Estimates from a network trained on simulations for real and hypothetical materials:

Q: What does ML-DFT (r2SCAN) give for CsRb₂LiBr₄ (Cmcm, No. 63)?
A: The electronic part of the relative permittivity at the r²SCAN level is 2.5.